Estimates for ideal, clean interfaces

| Formula | Functional | Remark | Work of separation [J/m²] |
|---|---|---|---|
| P63/mmc Ti2GaN(0001) on F-43m AlSb(111)B | ML-predicted r2SCAN+rVV10 | this method failed a lab check: work of separation | 3.38 |
| P-3m1 Ti2O(01-11) on Fd-3m ZnAl2O4(100) | ML-predicted r2SCAN+rVV10 | this method failed a lab check: work of separation | 3.22 |
| Pa-3 RuS2(100) on P-4m2 InGaP2(001) [zincblende (100)] | ML-predicted r2SCAN+rVV10 | - | 1.48 |
| P6/mmm SrPd5(10-10) on Fm-3m HgPo(100) | ML-predicted r2SCAN+rVV10 | - | 2.42 |
| Cmce CoGe2(110) on Pm-3m RbAu(110) | ML-predicted r2SCAN+rVV10 | this method failed a lab check: work of separation | 1.12 |
| Pd(111)/Si3N4(0001) (α-silicon nitride type) interface | ML-predicted r2SCAN+rVV10 | this method failed its lab check | 1.99 |
| Pm-3m TaIr3(100) on Fm-3m SrO(100) | ML-predicted r2SCAN+rVV10 | this method failed a lab check: work of separation | 1.21 |
| P42/mnm TiO2(110) on R-3m Sr2NBr(0001) | ML-predicted r2SCAN+rVV10 | - | 0.6 |
| Im-3m Nb(111) on P-6m2 ZrTe(10-10) | ML-predicted r2SCAN+rVV10 | - | 2.03 |
| Pm-3m Cu3Au(100) on P3112 V6C5(0001) | ML-predicted r2SCAN+rVV10 | - | 4.28 |
| Pd(001)/SiO2(001) (α-cristobalite type) interface | ML-predicted r2SCAN+rVV10 | this method failed a lab check: a work of adhesion's change between two substrates | 1.7 |
| Pb(111)/CoO-ended delafossite-structured PtCoO2(01−11) interface | ML-predicted r2SCAN+rVV10 | this method has passed no lab check, and failed one on pairs that react | 1.67 |
| Pnma CoB(110) on Pnma LaRhO3(001) | ML-predicted r2SCAN+rVV10 | this method failed a lab check: work of separation | 3.27 |
| Fd-3m ZnAl2O4(110) on P21/c LaTaO4(100) | ML-predicted r2SCAN+rVV10 | - | 1.57 |
| P63/mmc Ta2AlC(0001) on P-31c Ti3O(10-10) | ML-predicted r2SCAN+rVV10 | - | 4.26 |
| P4/mmm NbIr(100) on Aem2 Ta3S2(010) | ML-predicted r2SCAN+rVV10 | - | 2.46 |
| C2/m TiO(20-1) on P6/mmm YGa2(0001) | ML-predicted r2SCAN+rVV10 | - | 1.96 |
| R-3m Bi3Se4(0001) on P63/mmc Ti(0001) | ML-predicted r2SCAN+rVV10 | - | 3.24 |
| Ce(001) on NbB(111) (CrB structure) | ML-predicted r2SCAN+rVV10 | this method has passed no lab check, and failed one on pairs that react | 3.17 |
| R-3m HgIn(01-12) on Fm-3m Co2MnSn(111) | ML-predicted r2SCAN+rVV10 | - | 2.65 |
| P63/mmc Ru(10-10) on P-3m1 AgScSe2(10-10) | ML-predicted r2SCAN+rVV10 | this method failed a lab check: work of separation | 2.34 |
| P42/mnm MoO2(101) on Fm-3m ZrO2(110) | ML-predicted r2SCAN+rVV10 | this method failed a lab check: work of separation | 2.06 |
| Pm-3m NdZn(111) on Fm-3m BaF2(111) | ML-predicted r2SCAN+rVV10 | this method failed a lab check: work of separation | 0.74 |
| Pm-3m NbRh3(111) on P-3m1 TiSe2(0001) | ML-predicted r2SCAN+rVV10 | - | 1.84 |